At the ML-HSE level, CrSnO(FeO₃) in Pnma, orthorhombic shows a predicted Eg of 2.01 eV.
According to ML-r²SCAN+rVV10, TlPb₂BiO₄ in Cmm2, orthorhombic has an E_f of -1.16 eV per atom.
At the ML-r²SCAN level, ZnThO3 in Pbca shows a static k value of 26.5.
According to ML-r²SCAN, a (211)-oriented FrZnF₃ surface in Pm3̄m, cubic has an ionisation energy of 6.97 eV.
According to ML-r²SCAN, NiCoTe₄ in P2/m, monoclinic has a bulk modulus B of 46.2 GPa.
According to ML-r²SCAN on a learned potential's paths, migration of the C vacancy in CaC₂ in P6/mmm, hexagonal (path: the easiest) has a diffusion energy barrier of 1.31 eV.
According to ML-r²SCAN+rVV10 with HSE06 band edges, 1L-MoSSe (Se side down) on a Cu₃Au(111) electrode (remark: this method failed a lab check) has a φBn of 0.76 eV.
According to ML-r²SCAN+rVV10, a (011̄8)-oriented CdSn₂Sb₂ surface in R3̄m, rhombohedral has a workfunction of 4.30 eV.
At the ML-r²SCAN+rVV10 level, KNaBeCl₄ in Cc, monoclinic shows a CBM effective mass of 0.45 mₑ.
At the ML-r²SCAN+rVV10 level, amorphous 56.2Ta₂O₅-34.4HfO₂-9.4SiO₂ (mol%) (remark: a learned potential made the glass) shows a formation energy relative to the pure elements of -3.16 eV per atom.
At the ML-r²SCAN+U level, Cu₂Ni₄Ge₂O₁₁ in P1̄, triclinic (remark: without LO-TO splitting) shows an ω_max(Γ) of 725 cm-1.
According to ML-r²SCAN, a-Si₀.₅₆Al₀.₄₄O₀.₉₆₅N₀.₅₄₃ (remark: a learned potential made the glass) has an energy of formation (E_form) of -2.25 eV per atom.
According to ML-r²SCAN, NaBi(SeO₄)₂ in C2/m, monoclinic has a shear modulus G of 19.9 GPa.
At the ML-r²SCAN level, Ti₄P₃Se in Pmm2, orthorhombic shows a shear modulus G of 87 GPa.
According to ML-r²SCAN, SrGa2GeP4 in Pc has a shear modulus G of 33.6 GPa.
At the ML-r²SCAN level, BaSi2B2O8 in Pnma shows a shear modulus G of 58 GPa.
At the ML-r²SCAN with HSE06 band edges level, a substitutional W impurity at the Ta site in BiTa₇O₁₉ in P6̄c2, hexagonal (remark: further charges may be stable) shows a (+1/0) donor level above the valence band of 3.39 eV.
At the ML-RPBE level, a (312)-oriented Ta₃Ni₁₁Te₂ surface in I4/mmm, tetragonal shows a H adsorption energy (RPBE) of -0.49 eV.
At the ML-r²SCAN level, a (201̄)-oriented Cu₅BeO₆ surface in C2/m, monoclinic (from the bulk band edges) shows an ionisation energy of 5.28 eV.
According to ML-r²SCAN, the (100) surface of Ag5Au7 in C2/m has an energy of nitrogen adsorption with the regularized-restored SCAN (r²SCAN) functional of 2.48 eV.
At the ML-r²SCAN+rVV10 level, a film of 1T'-MoTe₂(001) on BiTaO₄(010) (remark: this method failed a lab check) shows a work of interfacial separation of 0.25 J m-2.
According to ML-HSE06 + spin-orbit coupling, the interface of InGaN (In content 18.75%) with InAlN (In content 12.5%), strained to Al₀.₁₈₇₅Ga₀.₈₁₂₅N (0001) (remark: this method failed a lab check) has a conduction-band offset (second layer minus the first layer) of 1.18 eV.
At the ML-r²SCAN level, Sr₈RhAl₂ in Immm, orthorhombic shows a plasma frequency of 1.86 eV.
At the ML-r²SCAN level, Na₂Be₃S₄ in Ibam, orthorhombic shows a CBM effective mass of 0.54 mₑ.
At the ML-r²SCAN+rVV10 level, a film of tetragonal PbTiO₃(100) on TlI(010), coincidence cell 2 (remark: this method failed a lab check) shows a work of interfacial separation of 0.49 J m-2.
At the ML-HSE06 with spin-orbit coupling level, Sc₅GaNi₃₅Sb₉P₇ in I4mm, tetragonal shows a predicted Eg of 0.00 eV.
According to ML-r²SCAN, Rh6ZnSb5 in Immm has a shear modulus G of 49.0 GPa.
At the ML-r²SCAN+rVV10 level, the (001) surface of CdSnBi2 in I-42d shows an E_surf of 0.47 J m-2.
According to ML-r²SCAN+U, Co3FeSe4 in P-43m (remark: without LO-TO splitting) has an ω_max(Γ) of 270 cm-1.
According to ML-r²SCAN+rVV10, amorphous 92Al₂O₃-8Y₂O₃ (mol%) (remark: a learned potential made the glass) has a dens. of 3.37 g/cc.
At the ML-r²SCAN with HSE06 band edges level, Sb on the Y site in Ca₃Y₂Sb₄ in Cc, monoclinic (in the growth that favours it most) (remark: further charges may be stable) shows a ΔHf (EF = E_VBM + Eg/2) of 1.87 eV.
According to ML-r²SCAN, crystalline Zn on amorphous HfO2 (remark: a learned potential made the glass; this method failed a lab check) has a gate electrode EWF of 3.96 eV.